ML estimates for known or invented materials (not simulated directly):

Calculations on AuZrCoIr [F-43m] with ML-r²SCAN yield a bulk modulus B of 186 GPa.
With ML-r²SCAN, we obtain for SrP6Ge6 [Amm2] a bulk modulus B of 49.1 GPa.
With ML-r²SCAN, we obtain for CaIn2S4 [P4122] a bulk modulus B of 66 GPa.
With ML-r²SCAN, we obtain for PaMoN2 [Pnma] a bulk modulus B of 280 GPa.
With ML-r²SCAN, we obtain for Sc9Ga3Co16Ir8 [R3m] a bulk modulus B of 172 GPa.
Calculations on ScHf3Zn4 [P4/mmm] with ML-r²SCAN yield a bulk modulus B of 111 GPa.
Calculations on Ta6Zn10Ni3Ge5Rh6 [Ibam] with ML-r²SCAN yield a bulk modulus B of 179 GPa.
With ML-r²SCAN, we obtain for GaFeNi2Pd2 [R-3] a bulk modulus B of 180 GPa.